Estimated by a model fitted to DFT

## α-Al2O3 in R-3c, Hf on Al's site next to Li on Al's site
surrogate HSE06 results
remark: shallow levels aren't counted
(0/−) level's depth below the conduction band minimum: 7.03 eV

## A-La$_2$O$_3$, pair made of a F interstitial defect and Sr substituting for La (F$_{i}$–Sr$_{La}$)
estimated HSE06 results
remark: shallow levels aren't counted
(−/2−) level's depth below the conduction band minimum: 4.16 eV

## beta-Ga$_2$O$_3$ in C2/m, No. 12, pair made of a Cr interstitial defect and Mg substituting for Ga (Cr$_{i}$–Mg$_{Ga}$)
ML-estimated HSE06 results
remark: shallow levels aren't counted
(2+/+) level's depth below the conduction band minimum: 2.35 eV

## 4H-SiC, pair made of a N interstitial defect and Au substituting for C (N$_{i}$–Au$_{C}$)
ML-estimated HSE06 results
remark: shallow levels aren't counted
(−/2−) level's depth below the conduction band minimum: 0.74 eV

## HfO2 in Pca21, Be on Hf's site next to a vacancy of Hf
ML-HSE06 results
remark: shallow levels aren't counted
(2−/4−) level's depth below the conduction band minimum: 3.92 eV